Estimated by a model fitted to DFT

Fm-3m PaN(100) on P4/nmm SnO(001) | ML-estimated r2SCAN+rVV10 (remark: this method failed a lab check: work of separation) | work per unit area to separate the interface into two free surfaces: 1.02 J m-2
film of Ta2N(10-10) on AlGaN2(010) [wurtzite (10-10)] | ML-estimated r2SCAN+rVV10 (remark: this method failed a lab check: work of separation) | work per unit area to separate the interface into two free surfaces: 3.24 J m-2